Surrogate-model predictions

## GaN, Mg–Y complex (Mg_{Ga}–Y_{Ga})
ML-estimated HSE06 results
pairing energy (positive if bound) for neutral pair from neutral constituents: 0.08 eV

## cubic Y2O3 [Ia-3], C on Y's site next to Li on Y's site
surrogate HSE06 results
pairing energy (positive if bound) for (C_{Y}–Li_{Y}) (q = 0) formed from C_{Y} (q = +1) + Li_{Y} (q = -1): 1.39 eV

## zinc-blende SiGe [F-43m], As on Si's site next to N on Si's site, an ordered alloy
ML-HSE06 results
remark: shallow levels aren't counted
ε(2+/+) − Ev: 0.06 eV

## β-Ga2O3 [C2/m], Ga–Ga complex (Ga_{i}–Ga_{i})
ML-HSE06 results
pairing energy (positive if bound) for n-type limit, EF = Ec: 0.69 eV